# Values estimated by a neural network (not calculations)

[ML-r2SCAN+rVV10] RuRh3Al4 (Im-3m): shear modulus = 133 GPa
[ML-r2SCAN+D4] trigonal Th2SiSe2 (P-3m1): shear modulus = 22 GPa
[ML-r2SCAN] tetragonal In2Ni2Yb (I4/mmm): shear modulus = 26 GPa
[ML-r2SCAN] tetragonal GaW2Si3 (P4mm): shear modulus = 164 GPa
[ML-r2SCAN] HfPt5Sn2 (I4/mmm): shear modulus = 50 GPa
[ML-r2SCAN+rVV10] rhombohedral V2SnI6 (R3m): shear modulus = 9 GPa
[ML-r2SCAN] monoclinic Si2Ni10Ge3As3S2 (P21): shear modulus = 56 GPa
[ML-r2SCAN] cubic Al12RhBa (Fm-3c): shear modulus = 51 GPa